Output of a DFT surrogate for materials that may not exist (not calculations):

formula, space group, system, theory, remark, result
KPbSb, Pnma, "neutral K vacancy, K-rich", ML-r2SCAN+rVV10, -, defect formation enthalpy ΔHf 1.97 eV
TaC(100)/1L-BiOCl contact, -, -, ML-r2SCAN+rVV10 with HSE06 band edges, this method failed a lab check, ΦBn -0.49 eV
TlScAsO4(101) surface, "P21, #4", from the bulk band edges, ML-HSE06, -, valence band maximum below the vacuum level 6.18 eV
CuN4F12S4, "C2/m, #12", -, ML-r2SCAN+U+rVV10, -, formation energy -1.15 eV atom⁻¹